# Approximate values from a learned model for real and hypothetical materials

Calculations on BAl3Sb4 (space group P-43m) with ML-HSE06 yield a linear birefringence of 0.000. Calculations on MgCu2O4 (space group I41/a) with ML-HSE06 yield a linear birefringence of 0.581. With ML-r2SCAN, we obtain for BaSrV2O7 (space group Pnma) a linear birefringence of 0.056. Calculations on FeSeS (space group P2/m) with ML-r²SCAN and r²SCAN+rVV10 yield a linear birefringence of 0.618. With ML-r²SCAN+U and HSE06, we obtain for ZnCrSeF5 (space group P1) a linear birefringence of 0.229. With ML-r²SCANh, of the electrons alone, at long wavelengths, we obtain for MgWSe4 (space group P2/c) a linear birefringence of 0.692. Calculations on cubic strontium magnesium molybdenum oxide with ML-HSE06 yield a linear birefringence of 0.000. With ML-r²SCAN+U and HSE06, we obtain for FeOS (space group P21/c) a linear birefringence of 0.298. Calculations on Al15GdO24 (space group C2) with ML-HSE06 yield a linear birefringence of 0.013. With ML-r²SCAN+U and HSE06, we obtain for Mo(S2O5)(SO4) (space group Cc) a linear birefringence of 0.191. Calculations on MgNiP2O7 (space group P3m1) with ML-r²SCAN and HSE06 yield a linear birefringence of 0.023. With ML-r²SCANh, of the electrons alone, at long wavelengths, we obtain for Pb4Th3RuO12 (space group Pm) a linear birefringence of 0.064. With ML-r²SCAN and r²SCAN+rVV10, we obtain for SrBSb (space group C2/m) a linear birefringence of 0.808. With ML-r²SCAN and r²SCAN+rVV10, we obtain for Cs3ZnI5 (space group R3) a linear birefringence of 0.009. Calculations on Hg2Zn3S5 (space group C2) with ML-HSE06 yield a linear birefringence of 0.041. With ML-r2SCAN, we obtain for SrBeZn2As4 (space group P-1) a linear birefringence of 0.546. With ML-HSE06, we obtain for Eu2CaH6 (space group Cm) a linear birefringence of 0.058. With ML-r²SCAN and r²SCAN+rVV10, we obtain for Rb7Tl7Cd3In2Pd7Cl36 (space group R-3) a linear birefringence of 0.043. Calculations on HfZr2Zn3W3N12 (space group Pc) with ML-r²SCANh, of the electrons alone, at long wavelengths yield a linear birefringence of 0.213. With ML-HSE06, we obtain for Al3WO6(BO3) (space group P63) a linear birefringence of 0.034. With ML-r²SCAN+U+rVV10 and HSE06, we obtain for KTlFe2Cl8 (space group C2/m) a linear birefringence of 0.058. With ML-HSE06, we obtain for Ag3Pd2SbO6 (space group P3112) a linear birefringence of 0.080. Calculations on Cd2SnSiAs4 (space group I-4) with ML-HSE06 yield a linear birefringence of 0.018. Calculations on BeCaLaYO6 (space group P21) with ML-r²SCANh, of the electrons alone, at long wavelengths yield a linear birefringence of 0.085.